Task: estimate the ML-r2SCAN result for a dilute Pt dopant in hexagonal Ge (P6₃/mmc).
Answer: heat of solution ΔH_sol from the pure element 0.10 eV

Q: What does ML-r2SCAN give for a dilute Bi dopant in fcc Ga?
A: The heat of solution ΔH_sol from the pure element is 1.20 eV.